Estimated by a model fitted to DFT

We ran ML-estimated r2SCAN+rVV10 on Ta₅B₆(010) deposited on RbHoO₂(10-14) (remark: this method failed a lab check: work of separation) and found that its work of separation per unit area is 1.14 J/m².
We ran ML-estimated r2SCAN+rVV10 on Bi₂Al₄O₉(001) deposited on Ga₂AsP(001) [zincblende (100)] and found that its work of separation per unit area is 1.07 J/m².
We ran ML-estimated r2SCAN+rVV10 on the Cu(001)–LaScO₃(001) interface (remark: this method failed a lab check: a work of adhesion's change between two substrates) and found that its interface separation energy is 1.25 J/m².
We ran ML-estimated r2SCAN+rVV10 on GaAs(110) deposited on CaI₂(0001) and found that its work of separation per unit area is 0.19 J/m².
We ran ML-estimated r2SCAN+rVV10 on BaAgP(0001) deposited on AlSb(111)A and found that its work of separation per unit area is 0.75 J/m².
When Pa-3 PdAs2(110) on Pm-3m BaZrO3(100) is calculated with ML-estimated r2SCAN+rVV10 (remark: this method failed a lab check: work of separation), the work of separation per unit area is 0.74 J/m².
When the Hf(0001)–N-terminated Ti₃AlN(001) interface is calculated with ML-estimated r2SCAN+rVV10 (remark: this method has passed no lab check, and failed one on pairs that react), the interface separation energy is 3.71 J/m².
When the Fe(110)–IrSi(011) interface is calculated with ML-estimated r2SCAN+rVV10 (remark: this method has passed no lab check, and failed one on pairs that react), the interface separation energy is 3.58 J/m².
We ran ML-estimated r2SCAN+rVV10 on hexagonal Co(0001) deposited on Ti₂GaN(0001) and found that its work of separation per unit area is 5.28 J/m².
When P4/mmm BaNb4O6(001) on Fm-3m Co(111) is calculated with ML-estimated r2SCAN+rVV10, the work of separation per unit area is 1.77 J/m².
When Pt(111) deposited on Ag₂O(100) is calculated with ML-estimated r2SCAN+rVV10 (remark: this method failed a lab check: work of separation), the work of separation per unit area is 2.46 J/m².
When V(100) deposited on LiI(100) is calculated with ML-estimated r2SCAN+rVV10 (remark: this method failed a lab check: work of separation), the work of separation per unit area is 0.65 J/m².
We ran ML-estimated r2SCAN+rVV10 on Sr₂Sn(100) deposited on GdScO₃(110) and found that its work of separation per unit area is 1.56 J/m².
We ran ML-estimated r2SCAN+rVV10 on Si₂N₂O(110) deposited on RbAlF₄(001) and found that its work of separation per unit area is 0.52 J/m².
When Ni₃B(001) deposited on Nb₅B₆(010) is calculated with ML-estimated r2SCAN+rVV10, the work of separation per unit area is 5.38 J/m².
We ran ML-estimated r2SCAN+rVV10 on Fddd SrN6(011) on F-43m LiZnN(110) and found that its work of separation per unit area is 0.6 J/m².
We ran ML-estimated r2SCAN+rVV10 on Li₃N(11-20) deposited on Ca₂Sn(001) and found that its work of separation per unit area is 1.16 J/m².
We ran ML-estimated r2SCAN+rVV10 on CuSe₂(010) deposited on tetragonal MoO₂(001) and found that its work of separation per unit area is 0.96 J/m².
We ran ML-estimated r2SCAN+rVV10 on I4/mcm Hf2Si(211) on P63/mmc Ti(0001) and found that its work of separation per unit area is 4.25 J/m².
We ran ML-estimated r2SCAN+rVV10 on Bi₁₂GeO₂₀(100) deposited on NaI(100) and found that its work of separation per unit area is 0.43 J/m².
We ran ML-estimated r2SCAN+rVV10 on YH₂(110) deposited on InF₃(10-14) (remark: this method failed a lab check: work of separation) and found that its work of separation per unit area is 3.11 J/m².
We ran ML-estimated r2SCAN+rVV10 on Al(100) deposited on TaIr₃(110) and found that its work of separation per unit area is 5.49 J/m².
When Pm-3m Ti3AlC(110) on P63/mmc SrIn2P2(10-10) is calculated with ML-estimated r2SCAN+rVV10 (remark: this method failed a lab check: work of separation), the work of separation per unit area is 1.86 J/m².
When HfH₂(101) deposited on Ni(100) is calculated with ML-estimated r2SCAN+rVV10, the work of separation per unit area is 3.88 J/m².